Estimates, from a fitted model

# ML-estimated coefficient of thermal conductivity [W/(cm K)]; ML-estimated melting temperature T_m [K]
NbFeAl: 0.088 1800
P₂N: 0.334 1000
Cd₀.₃Be₀.₇Se: 0.0390 1500
S₀.₄Te₀.₆: 0.0163 600
I₂Bi₄O₁₃: 0.0218 1100
Fe₂Ti₂O₇: 0.058 1800
Br3O6Sm3W: 0.0125 1700
PdGeO4: 0.187 1300
SmClTe: 0.0138 1500
ZrZnN₂: 0.074 2000
SnI0.02Br3.98 (P21/c): 0.0068 310
VSe3: 0.0169 1000
Li₄Ge₅S₁₂: 0.0298 900
Cs₄PdI₆: 0.00474 720
SrBiPbSe3F: 0.0067 1200
Rb5Ni2Br9: 0.0074 820
NaBiSeO: 0.0092 1100
Gd₁₂Co₅Sb: 0.0271 1100
Al₀.₅₇In₀.₄₃Cu₀.₄₅Ag₀.₅Te₂ (I-42d, tetragonal): 0.0128 1100
Ag₂SrSe₂O₆: 0.0071 910
Na₂Tb₂GeSe₄S₂: 0.0089 1200
PdSe₂Br₆ (C2/c, monoclinic): 0.0119 470
TmNiP: 0.143 1900
RhGeTe₃: 0.0197 1100